Surrogate-model predictions

ML-DFT (r2SCAN) run on rock-salt tantalum(IV) carbide, vacancy-mediated Zn diffusion on the Ta sublattice finished: migration barrier = 4.36 eV
ML-predicted hybrid DFT (HSE06) run on monoclinic gallium sesquioxide, Hf–B complex (Hf_Ga–B_Ga) finished: pairing energy for B_Ga⁺ + Hf_Ga⁺ → (B_Ga-Hf_Ga)²⁺ (isolated defects minus complex) = -0.12 eV
ML-estimated hybrid DFT (HSE06) run on fluorite-type calcium difluoride, interstitial Pd diffusion, q=+2 finished: migration barrier = 2.16 eV
ML-estimated hybrid DFT (HSE06) run on baddeleyite (zirconium(IV) oxide), Ni–Ge complex (Ni_i–Ge_Zr) finished: pairing energy for Ge_Zr²⁻ + Ni_i⁰ → (Ge_Zr-Ni_i)²⁻ (isolated defects minus complex) = 0.76 eV
estimated hybrid DFT (HSE06) run on alpha-tin(II) oxide [#129], Sr–La complex (Sr_Sn–La_Sn) finished: pairing energy for neutral pair from neutral constituents (isolated defects minus complex) = 0.05 eV
ML-estimated hybrid DFT (HSE06) run on cubic BAs [F-43m], Cu on B's site next to Zn on B's site finished: pairing energy for neutral pair from neutral constituents (isolated defects minus complex) = 0.62 eV
ML-estimated hybrid DFT (HSE06) run on cubic CeO2, Ag on Ce's site next to C on Ce's site (remark: shallow levels aren't counted) finished: (2+/+) defect level below the bottom of the conduction band = 2.86 eV
estimated hybrid DFT (HSE06) run on C [Fd-3m], Al on C's site next to interstitial F finished: pairing energy for Al_C⁺ + F_i⁻ → (Al_C-F_i)⁰ (isolated defects minus complex) = 2.94 eV
ML-predicted hybrid DFT (HSE06) run on 4H-carborundum, C–Ta complex (C_i–Ta_C) (remark: shallow levels aren't counted) finished: (0/-) defect level above the top of the valence band = 2.08 eV
ML-hybrid DFT (HSE06) run on cubic zinc monosulfide, Si–Mg complex (Si_S–Mg_Zn) finished: pairing energy for Mg_Zn⁰ + Si_S⁻ → (Mg_Zn-Si_S)⁻ (isolated defects minus complex) = 0.1 eV
estimated hybrid DFT (HSE06) run on monoclinic hafnium(IV) oxide, Sr–As complex (Sr_Hf–As_Hf) (remark: shallow levels aren't counted) finished: (3-/5-) defect level above the top of the valence band = 5.3 eV
ML-estimated DFT (r2SCAN) run on rock-salt titanium(IV) carbide, vacancy-mediated As diffusion on the C sublattice finished: migration barrier = 4.48 eV